Ir(001) bonded to YPO4(100) by ML-r²SCAN+rVV10 (remark: this method failed a lab check) → Wad (capped at 2γ_metal) 1.02 J/m²
Mo2Ni5O10 [Cc] by ML-r²SCAN+U and PBEsol+U → hydrostatic charge coefficient dh (absolute value) 1.65 pC/N